ML estimates for possibly hypothetical materials (not first-principles results)

1. amorphous Si59Al23Sc18 oxynitride with 25% N: ML-r²SCAN (remark: a learned potential made the glass) formation energy -2.6 eV/atom
2. amorphous As48Sr43Y9 oxynitride with 20% N: ML-r²SCAN (remark: a learned potential made the glass) formation energy -2.3 eV/atom
3. amorphous Si53La38Al9 oxide: ML-r²SCAN (remark: a learned potential made the glass) formation energy -3.3 eV/atom
4. amorphous Si–Y–Ta–O–N (32.4 at.% Si, 3.3 at.% Y, 1.5 at.% Ta, 41.4 at.% O and 21.4 at.% N): ML-r²SCAN (remark: a learned potential made the glass) formation energy -2.3 eV/atom
5. As<sub>17</sub>Ga<sub>22</sub>S<sub>61</sub> glass: ML-r²SCAN+D3 (remark: a learned potential made the glass) formation energy -0.4 eV/atom
6. amorphous SbSeS (atomic ratio Sb:Se:S = 10:56:34): ML-r²SCAN+D3 (remark: a learned potential made the glass) formation energy 0.0 eV/atom
7. amorphous Al–Si–O–N (21.9 at.% Al, 16.5 at.% Si, 53 at.% O and 8.6 at.% N): ML-r²SCAN (remark: a learned potential made the glass) formation energy -2.7 eV/atom
8. amorphous As27Al23Te42Se8: ML-r²SCAN+D3 (remark: a learned potential made the glass) formation energy -0.2 eV/atom
9. amorphous SiAsS (atomic ratio Si:As:S = 45:46:9): ML-r²SCAN+D3 (remark: a learned potential made the glass) formation energy -0.2 eV/atom
10. amorphous Ge25Si75: ML-r²SCAN+D3 (remark: a learned potential made the glass) formation energy -0.5 eV/atom
11. amorphous GaSiSe (atomic ratio Ga:Si:Se = 7:7:86): ML-r²SCAN+D3 (remark: a learned potential made the glass) formation energy -0.1 eV/atom
12. amorphous GaSiAsSe (atomic ratio Ga:Si:As:Se = 30:9:43:18): ML-r²SCAN+D3 (remark: a learned potential made the glass) formation energy -0.3 eV/atom